Predictions of a model fitted to DFT for real and hypothetical materials (not simulated directly):

Within ML-r2SCAN+rVV10, Re3Se4Cl (space group P-1) is found to have a second-order elastic constant C44 of 21.4 GPa.
Within ML-DFT (r2SCAN), YSc6Se8 (space group Fm-3m) is found to have a second-order elastic constant C44 of 33.6 GPa.
Within ML-DFT (r2SCAN), Pr2Mg6Hg3Te10Se2 (space group F-43m) is found to have a second-order elastic constant C44 of 15.3 GPa.
Ti5As (space group Cmmm) was studied in ML-DFT (r2SCAN), where its second-order elastic constant C44 equals 73.5 GPa.
V16Ni3Rh9 (space group P6/mmm) was studied in ML-DFT (r2SCAN), where its second-order elastic constant C44 equals 77.0 GPa.
Within ML-r2SCAN+rVV10, Eu3Ge3Br2 (space group C2/m) is found to have a second-order elastic constant C44 of 24.3 GPa.
Within ML-DFT (r2SCAN), Th4Co3Zn (space group Pmm2) is found to have a second-order elastic constant C44 of 22.9 GPa.
Within ML-DFT (r2SCAN), HfWRe2N6 (space group C222_1) is found to have a second-order elastic constant C44 of 151.1 GPa.
Within ML-r2SCAN+U, Sr6CrInGa2B4O18 (space group I4/m) is found to have a second-order elastic constant C44 of 67.1 GPa.
Within ML-DFT (r2SCAN), Ce3IrAl3Si2 (space group P-62m) is found to have a second-order elastic constant C44 of 88.0 GPa.
MgZrZn2Sb2 (space group I-42d) was studied in ML-DFT (r2SCAN), where its second-order elastic constant C44 equals 37.4 GPa.
Ti4Pt2O (space group Pmmm) was studied in ML-DFT (r2SCAN), where its second-order elastic constant C44 equals 77.6 GPa.